Estimated by a model fitted to DFT

Crystal  System  Method  Remark  Result
monoclinic HfO2  Zr on Hf's site next to interstitial Co  ML-estimated HSE06  shallow levels aren't counted  transition level above valence band (-1/-2) 5.62 eV
4H-SiC  P_Si-Ni_i complex  ML-predicted HSE06  -  reaction energy gain for P_Si(+1) + Ni_i(-1) → P_Si–Ni_i(0) 0.78 eV